InAs/Al0.9375Ga0.0625As0.25Sb0.75 on GaSb(001); ML-HSE06 with spin–orbit coupling (remark: this method failed a lab check); electron barrier from the first layer into the second: 1.25 eV
GaAs₀.₅₆₂₅Sb₀.₄₃₇₅–AlAs₀.₅₆₂₅P₀.₄₃₇₅ heterointerface, (001) orientation, at the in-plane lattice constant of AlAs₀.₆₂₅P₀.₃₇₅; ML-HSE06 with spin–orbit coupling (remark: this method failed a lab check); electron barrier from the first layer into the second: -0.29 eV
Al₀.₅₆₂₅Ga₀.₄₃₇₅As₀.₃₁₂₅P₀.₆₈₇₅–In₀.₀₆₂₅Al₀.₆₂₅Ga₀.₃₁₂₅As heterointerface, (110) orientation, at the in-plane lattice constant of GaAs; ML-HSE06 with spin–orbit coupling (remark: this method failed a lab check); electron barrier from the first layer into the second: 0.15 eV
In0.8125Ga0.1875As0.1875P0.8125/Al0.3125Ga0.6875Sb on In0.625Al0.375As(001); ML-HSE06 with spin–orbit coupling (remark: this method failed a lab check); electron barrier from the first layer into the second: 0.73 eV